Neural-network predictions for known or invented materials (not simulated directly).

We ran ML-r2SCAN meta-GGA on Nb4 Si3 Sr4 Y3 Zn4 in P2/m, No. 10 and found that its plasma frequency is 2.0 eV.